Machine-learning estimates, not calculations

Q: What does estimated r2SCAN+rVV10 give for NiGe(101)/As<sub>2</sub>Te<sub>3</sub>(100) (remark: this method failed a lab check: work of separation)?
A: The work of separation per unit area is 0.7 J m⁻².

Q: What does estimated r2SCAN+rVV10 give for hexagonal Si<sub>3</sub>N<sub>4</sub>(10-10)/CdO(100)?
A: The work of separation per unit area is 2.1 J m⁻².

Q: What does estimated r2SCAN+rVV10 give for Ce(111) on GeO2(100) (rutile structure) (remark: this method failed a lab check: a work of adhesion's change between two substrates)?
A: The interface separation energy is 4.1 J m⁻².

Task: estimate the estimated r2SCAN+rVV10 result for Au(100)/KErS<sub>2</sub>(10-14) (remark: this method failed a lab check: work of separation).
Answer: work of separation per unit area 1 J m⁻²

Task: estimate the estimated r2SCAN+rVV10 result for Na(100)/SrMg(100).
Answer: work of separation per unit area 0.9 J m⁻²

Task: estimate the estimated r2SCAN+rVV10 result for Tl(0001)/wolframite-structured InTaO<sub>4</sub>(010) (remark: this method failed a lab check: a work of adhesion's change between two substrates).
Answer: interface separation energy 0.7 J m⁻²

Task: estimate the estimated r2SCAN+rVV10 result for monoclinic BiVO<sub>4</sub>(010)/cubic C(110).
Answer: work of separation per unit area 2 J m⁻²

Q: What does estimated r2SCAN+rVV10 give for Zn(0001)/ilmenite-structured MgTiO<sub>3</sub>(10−14) (remark: this method failed a lab check: a work of adhesion's change between two substrates)?
A: The interface separation energy is 0.6 J m⁻².

Task: estimate the estimated r2SCAN+rVV10 result for MgB<sub>2</sub>(0001)/YB<sub>2</sub>(10-11).
Answer: work of separation per unit area 3.8 J m⁻²

Task: estimate the estimated r2SCAN+rVV10 result for hexagonal ZnS(0001)A/hexagonal Si<sub>3</sub>N<sub>4</sub>(0001).
Answer: work of separation per unit area 1.3 J m⁻²

Q: What does estimated r2SCAN+rVV10 give for Zr(0001)/YPt<sub>3</sub>(100)?
A: The work of separation per unit area is 5.7 J m⁻².

Q: What does estimated r2SCAN+rVV10 give for CuAl<sub>2</sub>(101)/Pb(110)?
A: The work of separation per unit area is 1.3 J m⁻².

Task: estimate the estimated r2SCAN+rVV10 result for Ru<sub>7</sub>B<sub>3</sub>(10-10)/BaSi<sub>2</sub>O<sub>5</sub>(100) (remark: this method failed a lab check: work of separation).
Answer: work of separation per unit area 1.3 J m⁻²

Task: estimate the estimated r2SCAN+rVV10 result for Ru(10-10)/LaMg<sub>3</sub>(110).
Answer: work of separation per unit area 3.6 J m⁻²

Q: What does estimated r2SCAN+rVV10 give for Cmcm TiSi2(021) on P63/mmc Zn(0001)?
A: The work of separation per unit area is 1.6 J m⁻².

Task: estimate the estimated r2SCAN+rVV10 result for HfS<sub>2</sub>(0001)/K<sub>3</sub>Bi(10-10).
Answer: work of separation per unit area 0.5 J m⁻²

Task: estimate the estimated r2SCAN+rVV10 result for Hf<sub>5</sub>Te<sub>4</sub>(110)/TlCl(100) (remark: this method failed a lab check: work of separation).
Answer: work of separation per unit area 0.3 J m⁻²

Task: estimate the estimated r2SCAN+rVV10 result for P-62m TaN(11-20) on Fm-3m ScAs(100).
Answer: work of separation per unit area 1.1 J m⁻²

Task: estimate the estimated r2SCAN+rVV10 result for Er(0001)/LuMg(100).
Answer: work of separation per unit area 2.3 J m⁻²

Q: What does estimated r2SCAN+rVV10 give for I4/mcm Ba3TiS5(001) on F-43m CdSe(100)?
A: The work of separation per unit area is 1 J m⁻².

Task: estimate the estimated r2SCAN+rVV10 result for V<sub>5</sub>Si<sub>3</sub>(110)/trigonal SiO<sub>2</sub>(01-11) (remark: this method failed a lab check: work of separation).
Answer: work of separation per unit area 2.4 J m⁻²

Q: What does estimated r2SCAN+rVV10 give for P-43m Cu3NbSe4(100) on P4mm BaTiO3(100)?
A: The work of separation per unit area is 0.9 J m⁻².

Task: estimate the estimated r2SCAN+rVV10 result for Zr<sub>3</sub>Te(110)/ZrTe<sub>3</sub>(001).
Answer: work of separation per unit area 2.7 J m⁻²

Q: What does estimated r2SCAN+rVV10 give for AgScSe<sub>2</sub>(0001)/InSb(100)?
A: The work of separation per unit area is 1.1 J m⁻².